Surrogate-model predictions

ZnTe (zinc telluride), diffusion of Zn-site Ti via Zn vacancies, q=0 by surrogate r²SCAN → migration barrier 1.4 eV